Q: What does ML-r²SCAN+rVV10 give for (Si12H14O2)Cl2 [P-1]?
A: The formation energy per atom is -0.32 eV/atom.

Task: estimate the ML-r²SCAN+rVV10 result for K4Na4Sn7GeSb8 [P3m1].
Answer: formation energy per atom -0.35 eV/atom

Task: estimate the ML-r2SCAN result for BaCdTaN3 [C2/c].
Answer: formation energy per atom -0.93 eV/atom

Task: estimate the ML-r2SCAN result for MgAg3Al2 [P4/mmm].
Answer: formation energy per atom -0.09 eV/atom

Task: estimate the ML-r2SCAN result for U2Ag3Sn6 [Cmcm].
Answer: formation energy per atom -0.15 eV/atom

Q: What does ML-rev-vdW-DF2 give for Ta4SeTe [P4mm]?
A: The formation energy per atom is -0.32 eV/atom.

Q: What does ML-r²SCAN+rVV10 give for MgBe2Si2 [P-3m1]?
A: The formation energy per atom is 0.11 eV/atom.

Task: estimate the ML-r²SCAN+rVV10 result for Ba3NbP3O [Pnma].
Answer: formation energy per atom -1.72 eV/atom

Task: estimate the ML-r2SCAN result for Zr4Nb3Pb [Im-3m].
Answer: formation energy per atom 0.00 eV/atom

Q: What does ML-r2SCAN give for Sr3MgHf3ZrO12 [C2/c]?
A: The formation energy per atom is -3.57 eV/atom.

Q: What does ML-r2SCAN give for LaSc2Zr6N9 [I4/mmm]?
A: The formation energy per atom is -1.89 eV/atom.

Task: estimate the ML-r²SCAN+rVV10 result for Mg12Sn5Si7N24 [P1].
Answer: formation energy per atom -1.01 eV/atom

Task: estimate the ML-r²SCAN+rVV10 result for Sr4Y4SnBi5 [P-4m2].
Answer: formation energy per atom -1.00 eV/atom

Task: estimate the ML-r2SCAN result for Ti2Zn20Rh9 [P42/n].
Answer: formation energy per atom -0.39 eV/atom

Q: What does ML-r²SCAN+rVV10 give for C12H36Br2MoAs4 [I-42m]?
A: The formation energy per atom is -0.17 eV/atom.

Task: estimate the ML-r²SCAN+rVV10 result for S30H48O2 [P-1].
Answer: formation energy per atom -0.27 eV/atom